None of the values below was calculated or measured; each is a machine-learned estimate of what the named method would yield. Some random noise has been added.

Modelling an interface holding Cl at a coverage of 1.20 ML between In(101) and Mo2C(111) (ζ-Fe2N structure) (remark: this method has passed no lab check, and failed one on pairs that react) with ML-estimated r2SCAN+rVV10, one finds that the relaxed film-substrate work of separation is 1.6 J/m2.
For the Cu(001)/α-cristobalite-type SiO2(101) boundary decorated with Cl at a coverage of 0.77 ML (remark: this method failed a lab check: a work of adhesion's change between two substrates), ML-estimated r2SCAN+rVV10 gives the relaxed interfacial work of separation as 0.2 J/m2.
Question: For Zn(0001) on Al2O3(0001) (corundum structure) with Zr impurities at 1.3e15 cm⁻² trapped beneath the film (remark: not checked against measurements), what is the relaxed separation work in ML-estimated r2SCAN? Answer: 2.5 J/m².
For the Rh(001)/monazite-type LaPO4(010) interface after the addition of S at a coverage of 0.75 ML (remark: not checked against measurements), the ML-estimated r2SCAN relaxed interfacial work of separation is 0.2 J/m².
For the relaxed adhesion energy (work per area to split the interface, minimized over which surface keeps the impurity) of the Ga(010)/molybdenum disilicide-type WSi2(101) interface after the addition of a sheet density of 7.4e14 Zr atoms per cm² (remark: this method has passed no lab check, and failed one on pairs that react), ML-estimated r2SCAN+rVV10 yields about 2.99 J/m2.
For reference, the ML-estimated r2SCAN relaxed interfacial work of separation for Au(001) on B-ended aluminium diboride-type NbB2(0001) with 4.0e14 H atoms per square centimetre trapped beneath the film (remark: not checked against measurements) is 1.2 J/m2.
